crystal  symmetry  method  remark  highest Γ-point phonon frequency [cm^-1]
RaGa2O4  P63, no. 173  ML-r2SCAN  without LO-TO splitting  804
P2TeSe6  R3  ML-r2SCAN+rVV10  without LO-TO splitting  483
Cu3BaS4  Amm2, no. 38  ML-r2SCAN  without LO-TO splitting  378
manganese copper nitride (Mn3CuN)  Pm-3m, no. 221  ML-r2SCAN  without LO-TO splitting  631
MnAl3  Pm-3m  ML-r2SCAN  without LO-TO splitting  358
Ca2MnSiBi2P  Cmc21, no. 36  ML-r2SCAN+rVV10  without LO-TO splitting  416
Mg2FeO4  Cmmm, no. 65  ML-r2SCAN+U  without LO-TO splitting  653
lutetium tantalate (LuTaO4)  I41/a, no. 88  ML-r2SCAN  without LO-TO splitting  812
CaLaGa2  P4/mmm, no. 123  ML-r2SCAN  without LO-TO splitting  176
InTaF6  R-3m  ML-r2SCAN0  without LO-TO splitting  709
Ag7Re6F31  R-3  ML-PBE0  without LO-TO splitting  692
bismuth tantalate (BiTaO4)  P21/c, no. 14  ML-r2SCAN  without LO-TO splitting  848